Learned estimates of DFT results for known or invented materials (not simulated directly).

Calculations on melt-quenched amorphous Zn$_{0.56}$La$_{0.26}$Ge$_{0.1}$Ga$_{0.08}$O$_{1.27}$ with ML-r2SCAN+rVV10 (remark: a learned potential made the glass) yield a ρ of 5.69 g/cm³.
Calculations on amorphous Mo39Si32La29 oxide with ML-r2SCAN+rVV10 (remark: a learned potential made the glass) yield a ρ of 4.75 g/cm³.